amorphous Al58Mg42 oxynitride with 40% N / ML-r²SCAN (remark: a learned potential made the glass) / formation energy: -2.2 eV atom⁻¹
Si0.69Mg0.23Ti0.08O1.423N0.232 glass / ML-r²SCAN (remark: a learned potential made the glass) / formation energy: -2.6 eV atom⁻¹
42.3La2O3·54SiO2·3.6Ta2O5 glass / ML-r²SCAN (remark: a learned potential made the glass) / formation energy: -3.4 eV atom⁻¹
amorphous Ga35Se65 / ML-r²SCAN+D3 (remark: a learned potential made the glass) / formation energy: -0.5 eV atom⁻¹
amorphous Si66Y31Al3 oxynitride with 23% N / ML-r²SCAN (remark: a learned potential made the glass) / formation energy: -2.7 eV atom⁻¹
Si7As24Te47Se22 glass / ML-r²SCAN+D3 (remark: a learned potential made the glass) / formation energy: 0.0 eV atom⁻¹
96Ga2O3·4Y2O3 glass / ML-r²SCAN (remark: a learned potential made the glass) / formation energy: -2.3 eV atom⁻¹
33.6Ga2O3·30.3Al2O3·26.2MgO·9.8TiO2 glass / ML-r²SCAN (remark: a learned potential made the glass) / formation energy: -2.7 eV atom⁻¹
Ge19As81 glass / ML-r²SCAN+D3 (remark: a learned potential made the glass) / formation energy: 0.0 eV atom⁻¹
amorphous Ge25Ta5Sb6S52Se12 / ML-r²SCAN+D3 (remark: a learned potential made the glass) / formation energy: -0.3 eV atom⁻¹
amorphous Tl51Al43Dy6 oxynitride with 40% N / ML-r²SCAN (remark: a learned potential made the glass) / formation energy: -1.6 eV atom⁻¹
Si0.87La0.13O1.456N0.32 glass / ML-r²SCAN (remark: a learned potential made the glass) / formation energy: -2.6 eV atom⁻¹